Estimated by a model fitted to DFT

1. monoclinic HfO2, lutetium hopping between interstitial positions, charge state +1: ML-estimated HSE06 hybrid DFT migration barrier 2.35 eV
2. fluorite-type CaF2, gold hopping between interstitial positions, charge state +1: estimated r2SCAN meta-GGA migration barrier 1.25 eV
3. monoclinic ZrO2 (P21/c), scandium–chlorine complex (Sc_Zr–Cl_i): estimated HSE06 hybrid DFT binding energy Eb (energy cost of separating the pair) for Sc_Zr (q = 0) + Cl_i (q = +1) ⇌ (Sc_Zr–Cl_i) (q = +1) 0.9 eV
4. Si3N4 (P63/m), Lu migration by the interstitial mechanism, β-phase, charge +1: ML-r2SCAN meta-GGA migration barrier 0.46 eV
5. Si, potassium–phosphorus complex (K_Si–P_Si): ML-estimated HSE06 hybrid DFT binding energy Eb (energy cost of separating the pair) for EF at midgap 1.4 eV
6. alpha-Al2O3 (R-3c), C on Al's site next to Cu on Al's site: surrogate HSE06 hybrid DFT (remark: shallow levels aren't counted) charge-state transition level (−1/0) referenced to the VBM 3.32 eV
7. 2H-WS2 (P63/mmc), In on W's site next to P on W's site: surrogate HSE06 hybrid DFT (remark: shallow levels aren't counted) charge-state transition level (−2/−1) referenced to the VBM 0.54 eV
8. GaN (gallium nitride), barium–manganese complex (Ba_Ga–Mn_Ga): estimated HSE06 hybrid DFT binding energy Eb (energy cost of separating the pair) for Ba_Ga (q = -1) + Mn_Ga (q = 0) ⇌ (Ba_Ga–Mn_Ga) (q = -1) 0.57 eV
9. AlN (aluminum nitride), antimony–yttrium complex (Sb_Al–Y_Al): ML-predicted HSE06 hybrid DFT binding energy Eb (energy cost of separating the pair) for Sb_Al (q = 0) + Y_Al (q = 0) ⇌ (Sb_Al–Y_Al) (q = 0) 0.24 eV
10. cubic Sc2O3 (Ia-3), Hf on Sc's site next to Zr on Sc's site: ML-HSE06 hybrid DFT (remark: shallow levels aren't counted) charge-state transition level (−1/0) referenced to the VBM 5.37 eV
11. Ge, sulfur–potassium complex (S_Ge–K_i): ML-estimated HSE06 hybrid DFT binding energy Eb (energy cost of separating the pair) for EF at midgap 0.61 eV
12. 3C-SiC (F-43m), Re on C's site next to interstitial K: ML-estimated HSE06 hybrid DFT (remark: shallow levels aren't counted) charge-state transition level (0/+1) referenced to the VBM 2.18 eV
13. hexagonal La2O3, tellurium hopping between interstitial positions, charge state 0: estimated r2SCAN meta-GGA migration barrier 0.71 eV
14. GaSb (gallium antimonide), vacancy-mediated calcium diffusion on the gallium sublattice, charge state -2: ML-estimated HSE06 hybrid DFT migration barrier 2.05 eV
15. α-quartz SiO2 (P3221), arsenic–gallium complex (As_O–Ga_Si): ML-HSE06 hybrid DFT (remark: shallow levels aren't counted) charge-state transition level (0/+1) under the CBM 5.02 eV
16. rhombohedral perovskite LaAlO3, copper–nickel complex (Cu_i–Ni_i): ML-predicted HSE06 hybrid DFT (remark: shallow levels aren't counted) charge-state transition level (+3/+4) referenced to the VBM 1.8 eV
17. ZrSiO4 (I41/amd), Ta migration by the interstitial mechanism, zircon-type, charge +2: surrogate r2SCAN meta-GGA migration barrier 0.52 eV
18. HfZrO4 (hafnium zirconium oxide) (Pc), silicon–iron complex (Si_Hf–Fe_i), ordered mixed crystal: ML-HSE06 hybrid DFT (remark: shallow levels aren't counted) charge-state transition level (0/+1) referenced to the VBM 3.77 eV
19. beta-Ga2O3 (C2/m), Lu on Ga's site next to Na on Ga's site: ML-predicted HSE06 hybrid DFT (remark: shallow levels aren't counted) charge-state transition level (−1/0) referenced to the VBM 1.26 eV
20. MgO (magnesium oxide), hafnium–lutetium complex (Hf_Mg–Lu_Mg): surrogate HSE06 hybrid DFT (remark: shallow levels aren't counted) charge-state transition level (−1/0) referenced to the VBM 6.43 eV
21. C (Fd-3m), Si on C's site next to interstitial F: surrogate HSE06 hybrid DFT binding energy Eb (energy cost of separating the pair) for Si_C (q = 0) + F_i (q = -1) + h⁺ ⇌ (Si_C–F_i) (q = 0) 0.55 eV
22. hexagonal GeO2, indium–oxygen complex (In_Ge–O_Ge): ML-predicted HSE06 hybrid DFT binding energy Eb (energy cost of separating the pair) for In_Ge (q = -1) + O_Ge (q = -1) ⇌ (In_Ge–O_Ge) (q = -2) 0.34 eV
23. N2 O1 Si2 (Cmc21), fluorine–yttrium complex (F_N–Y_Si): ML-predicted HSE06 hybrid DFT (remark: shallow levels aren't counted) charge-state transition level (−1/+1) under the CBM 2.9 eV
24. 2H-MoS2, tellurium–vacancy complex (Te_S–v_S): estimated HSE06 hybrid DFT binding energy Eb (energy cost of separating the pair) for Te_S (q = 0) + v_S (q = -1) ⇌ (Te_S–v_S) (q = -1) 0.31 eV
25. 2H-WSe2, vacancy–carbon complex (v_Se–C_i): ML-predicted HSE06 hybrid DFT (remark: shallow levels aren't counted) charge-state transition level (−1/0) referenced to the VBM 1.31 eV
26. hexagonal BN, iodine hopping between interstitial positions, charge state -1: ML-predicted HSE06 hybrid DFT migration barrier 0.31 eV
27. ZnO (zinc oxide), germanium–carbon complex (Ge_Zn–C_i): estimated HSE06 hybrid DFT (remark: shallow levels aren't counted) charge-state transition level (+2/+3) referenced to the VBM 0.46 eV
28. zinc-blende GaAs (F-43m), Br on As's site next to Zn on Ga's site: surrogate HSE06 hybrid DFT binding energy Eb (energy cost of separating the pair) for Br_As (q = 0) + Zn_Ga (q = -1) ⇌ (Br_As–Zn_Ga) (q = -1) 0.39 eV
29. Au, vacancy-mediated cobalt diffusion on the gold sublattice: ML-r2SCAN meta-GGA migration barrier 0.44 eV
30. anatase TiO2, selenium hopping between interstitial positions, charge state +4: surrogate HSE06 hybrid DFT migration barrier 1.76 eV
31. InP (indium phosphide), gallium–hydrogen complex (Ga_P–H_i): ML-HSE06 hybrid DFT (remark: shallow levels aren't counted) charge-state transition level (−1/0) referenced to the VBM 0.76 eV
32. GaP (gallium phosphide), silver–silicon complex (Ag_Ga–Si_Ga): surrogate HSE06 hybrid DFT binding energy Eb (energy cost of separating the pair) for Ag_Ga (q = -1) + Si_Ga (q = +1) ⇌ (Ag_Ga–Si_Ga) (q = 0) 0.5 eV